TiTaRh6 in P4/mmm, (101) surface | ML-r2SCAN | ΔE_ads(NH₃) at the r²SCAN level -1.16 eV
Pd2Ti in Pa-3, (100) surface | ML-RPBE | N adsorption energy (RPBE) -1.09 eV
V₄Y₃Se₆S₈(0001) surface in P-3 | ML-RPBE | H adsorption energy (RPBE) -0.26 eV
Zr₆Zn₂₉(0 1 -1) surface in P-1 | ML-RPBE | RPBE adsorption energy of OH -1.34 eV